Surrogate-model predictions

Calculations on the Ca_Si-O_i complex in α-quartz SiO2 in P3221 with ML-estimated HSE06 yield a complex binding energy, Ca_Si(-2) + O_i(0) → Ca_Si–O_i(-2) of 0.96 eV. Calculations on a complex of a Cl atom at an interstitial site and a Fe_i interstitial in hexagonal GeO2 with ML-estimated HSE06 yield a binding energy (positive if they attract) (Cl_i(+1) + Fe_i(+2) → Cl_i–Fe_i(+3)) of -1.09 eV. With surrogate HSE06, we obtain for Fe on Si's site next to La on Hf's site in hafnon, HfSiO4 a pair binding energy at total charge -2 of -0.2 eV. Calculations on the B-on-Sn substitution and the N_i defect side by side in rutile SnO2 in P42/mnm with estimated HSE06 yield a neutral complex dissociation energy of 2.98 eV. With ML-HSE06, we obtain for a nearest-neighbor pair of a Nb atom occupying an Al site and La on the Al site in theta-Al2O3 a binding energy in the neutral charge state of 0.28 eV. With ML-estimated r2SCAN, we obtain for interstitial In atoms, q = -1 in silicon a kinetic barrier to long-range diffusion of 1.09 eV. With estimated HSE06 hybrid DFT, we obtain for Y on Ga's site next to interstitial vanadium (V, which isn't a vacancy) in wurtzite GaN in P63mc a binding energy (positive if they attract) (Y_Ga(0) + vanadium_i(+3) → Y_Ga–vanadium_i(+3)) of 0.26 eV. With surrogate HSE06, we obtain for a sodium interstitial beside a Sn_Hf substitution in m-HfO2 a complex binding energy with E_F at mid-gap of 0.19 eV. Calculations on a complex of the Ga_Zr substitutional defect and substitutional Ga on the O site at nearest-neighbour separation in monoclinic ZrO2 with ML-estimated HSE06 (remark: shallow levels aren't counted) yield a thermodynamic -1/-2 level above the valence band of 3.57 eV. Calculations on the nearest-neighbour configuration of O substituting for N and Ta at a site normally held by B in bulk hexagonal BN with surrogate HSE06 (remark: shallow levels aren't counted) yield a ε(0/-1) above the valence band maximum of 3.84 eV. Calculations on W substituting for Hf paired with a C_i interstitial in HfZrO4 in Pc (an ordered alloy) with estimated HSE06 yield a reaction energy gain for W_Hf(-1) + C_i(-2) → W_Hf–C_i(-3) of 0.77 eV. With estimated HSE06, we obtain for the 1NN complex of Zn on the Sr sublattice with Ga substituting for O in tetragonal SrTiO3 in I4/mcm a binding energy (positive if they attract) (Ga_O(+1) + Zn_Sr(0) → Ga_O–Zn_Sr(+1)) of 1.27 eV. With surrogate HSE06, we obtain for Ca at a C site next to a Fe interstitial in 4H-SiC in P63mc (remark: shallow levels aren't counted) a transition level above valence band (+3/+2) of 0.05 eV. Calculations on hafnium on the indium site beside substitutional calcium on the gallium sublattice in CuAu-I ordered InGaAs2 in P-4m2 (an ordered alloy) with surrogate HSE06 yield a neutral binding energy of 0.94 eV. Calculations on a nearest-neighbor pair of titanium at a gallium site and chlorine substituting for antimony in zinc-blende GaSb with surrogate HSE06 (remark: shallow levels aren't counted) yield a ε(+1/-1) referenced to the valence band edge of 0.65 eV. Calculations on a single Ba atom replacing Mg and Y at a site normally held by Mg on neighbouring sites in MgO in Fm-3m with ML-estimated HSE06 (remark: shallow levels aren't counted) yield a transition level for +1/0 relative to the VBM of 6.34 eV. With surrogate HSE06, we obtain for O at an interstitial site adjacent to the H_i defect in wurtzite AlN a binding energy for all-neutral constituents of 2.04 eV. With ML-HSE06, we obtain for interstitial Ni beside Ga in place of one Cu atom in Cu2O in Pn-3m a binding energy (positive if they attract) (Ga_Cu(+1) + Ni_i(0) → Ga_Cu–Ni_i(+1)) of 0.14 eV. With ML-HSE06, we obtain for the nearest-neighbour pair of the Re-on-Zr substitution and the Si monovacancy in zircon, ZrSiO4 (remark: shallow levels aren't counted) a ε(+1/-1) above the valence band maximum of 2.06 eV. With ML-predicted HSE06, we obtain for the nearest-neighbour pair of an extra Li atom between lattice sites and substitutional Cl on the O site in anatase TiO2 a pair binding energy for a Fermi level at the conduction band's bottom of -0.11 eV. With ML-estimated HSE06, we obtain for a magnesium atom occupying a gallium site next to molybdenum at a gallium site in beta-Ga2O3 (remark: shallow levels aren't counted) a distance of the 0/-1 level below the conduction band of 0.58 eV. Calculations on the nearest-neighbour configuration of one Ga atom in place of a host P atom and the As_Ga substitutional defect in zinc-blende GaP in F-43m with surrogate HSE06 (remark: shallow levels aren't counted) yield a ε(-1/-2) − E_V of 1.83 eV. Calculations on substitutional Br on the O sublattice paired with substitutional Na on the Ga sublattice in InGaZnO4 in P2/m (an ordered alloy) with ML-HSE06 yield a binding energy with the Fermi level at the valence band's top of 2.46 eV. With surrogate HSE06, we obtain for In occupying one Mo site immediately neighbouring a single Sc atom replacing Mo in bulk 2H-MoS2 a binding energy (positive if they attract) (In_Mo(-2) + Sc_Mo(-1) → In_Mo–Sc_Mo(-3)) of -0.7 eV.